Estimates, from a fitted model

For each compound: ML-estimated θ_D [K]; ML-estimated fusion temperature [kelvins]; ML-estimated bulk modulus B [GPa]; ML-estimated formation enthalpy [eV/atom]; ML-estimated elastic modulus [GPa]
Dy2P5Pd14, 245 1520 156 -0.76 126
Ir1.6Sn2.4, 233 1524 142 -0.35 148
Sr6Mn9P6C4S12, 301 1374 50 -1.00 69
LaRhAl5, 438 1672 90 -0.64 155
SrGa, 232 1105 32.3 -0.45 46.3
Tb2CeCdAgGe3, 255 1621 77 -0.75 113
SiCd2, 273 854 63 0.02 83
CeIn, 179 1500 52 -0.58 61
Sr2ZnO3, 405 1802 99 -2.65 132
V4Ga20Se, 300 886 82 -0.21 124
Li2Cu0.0832Zn0.8418Fe0.05O2, 558 1403 92 -1.96 124
PrScAl, 266 1311 58 -0.41 76
Co3P4, 564 1402 168 -0.48 259
Ba5Ge4Bi5, 162 1141 36.7 -0.76 48.8
DyCu4Co12, 390 1429 157 -0.05 178
HfPd5, 294 1829 190 -0.58 195
GaAs0.9Sb0.1, 333 1328 72 -0.38 107
Na3AuO, 264 998 35.1 -0.93 51
Sr2Co3P2O2, 332 1586 88 -1.53 140
Ca0.4Sr0.6Pd3P, 226 1447 111 -0.85 115
AlSiIn, 276 724 63 0.05 65
Y2CdRh2, 242 1435 96 -0.68 93
SrCu2N2, 357 1310 98 -0.23 126
Sr2Mn3P2O2, 309 1614 70 -1.68 119
NbSiMo, 473 2540 226 -0.56 328
SrCu2SnS2Se2 (P3221), 244 1134 51 -0.87 59
BaEu2Ni2Ag2P4, 255 1380 66 -0.87 106
SbBi, 154 687 37.0 -0.03 46.8
Er2B4Au5, 271 1624 153 -0.39 153
Li0.95K0.05Br (Fm-3m), 249 800 25.2 -1.84 37.0
MoIr2, 444 2546 332 -0.30 511
LaTl2, 158 1343 51 -0.47 61